# Values estimated by a neural network for known or invented materials (not simulated directly)

6H-SiC(0001)–TiOs interface
functional: ML-r2SCAN with HSE06 band edges
remark: this method failed a lab check
electron barrier: 0.93 eV

AlN(000-1)–BeCu interface
functional: ML-r2SCAN with HSE06 band edges
remark: this method failed a lab check
electron barrier: 2.58 eV

Ni5Ga3 on CdZnTe2(110)
functional: ML-r2SCAN with HSE06 band edges
remark: this method failed a lab check
electron barrier: 0.53 eV

ZnSe(001)–ScRh interface
functional: ML-r2SCAN with HSE06 band edges
remark: this method failed a lab check
electron barrier: 0.77 eV

diamond(111)–Al interface
functional: ML-r2SCAN with HSE06 band edges
remark: this method failed a lab check
electron barrier: 4.41 eV

InAlP2(001)–Pt5Ga3 interface
functional: ML-r2SCAN with HSE06 band edges
remark: this method failed a lab check
electron barrier: 1.18 eV

Si(001)–Hf2Ga3 interface, with interfacial Te
functional: ML-r2SCAN with HSE06 band edges
remark: this method failed a lab check
electron barrier: 0.26 eV

GaN(000-1)–Sr5Ge3 interface
functional: ML-r2SCAN with HSE06 band edges
remark: this method failed a lab check
electron barrier: 1.72 eV

AlGaN2(000-1)–Ag3In interface
functional: ML-r2SCAN with HSE06 band edges
remark: this method failed a lab check
electron barrier: 3.03 eV

YCu2 on Si(001), with segregated Sn
functional: ML-r2SCAN with HSE06 band edges
remark: this method failed a lab check
electron barrier: 0.22 eV

ZnO(10-10)–ScRu interface
functional: ML-r2SCAN with HSE06 band edges
remark: this method failed a lab check
electron barrier: -0.30 eV

Si(111)–LaRh2 interface
functional: ML-r2SCAN with HSE06 band edges
remark: this method failed a lab check
electron barrier: 0.57 eV

AlP(001)–TiB2 interface
functional: ML-r2SCAN with HSE06 band edges
remark: this method failed a lab check
electron barrier: 0.56 eV

4H-SiC(0001)–Hf3Rh5 interface
functional: ML-r2SCAN with HSE06 band edges
remark: this method failed a lab check
electron barrier: 1.40 eV

Ge(111)–SrVO3 interface
functional: ML-r2SCAN with HSE06 band edges
remark: this method failed a lab check
electron barrier: 0.41 eV

BAs(001)–V3Sb interface
functional: ML-r2SCAN with HSE06 band edges
remark: this method failed a lab check
electron barrier: 1.16 eV

Ga2AsP(001)–Ta3Sb interface
functional: ML-r2SCAN with HSE06 band edges
remark: this method failed a lab check
electron barrier: 1.06 eV

VRh on CdZnTe2(001)
functional: ML-r2SCAN with HSE06 band edges
remark: this method failed a lab check
electron barrier: 0.83 eV

Ca5Au2 on Ge(001)
functional: ML-r2SCAN with HSE06 band edges
remark: this method failed a lab check
electron barrier: 0.26 eV

HfW2 on CdS(000-1)
functional: ML-r2SCAN with HSE06 band edges
remark: this method failed a lab check
electron barrier: 0.34 eV

α-Ga2O3(0001)–ScGa3 interface
functional: ML-r2SCAN with HSE06 band edges
remark: this method failed a lab check
electron barrier: 0.18 eV

N-terminated diamond(001)–LuSi interface
functional: ML-r2SCAN with HSE06 band edges
remark: this method failed a lab check
electron barrier: 3.46 eV

InP(001)–ZrPt3 interface
functional: ML-r2SCAN with HSE06 band edges
remark: this method failed a lab check
electron barrier: 0.39 eV

Si(001)–ScPd2Ga interface, with interfacial S
functional: ML-r2SCAN with HSE06 band edges
remark: this method failed a lab check
electron barrier: 0.33 eV